Surrogate-model predictions for possibly hypothetical materials (not calculations)

| Formula | Symmetry | Case | Theory | Remark | Result |
|---|---|---|---|---|---|
| BaSrGaSiN | P21/m | - | ML-r2SCAN + spin-orbit coupling | - | linear spin-splitting coefficient for holes 0.0000 eV Å |
| Ba₇HfB₆O₁₈ | R3̄ | B monovacancy (V(B)), in the growth that favours it most | ML-r2SCAN with HSE06 band edges | further charges may be stable | charge-state +1 formation energy (EF at the VB maximum) 1.47 eV |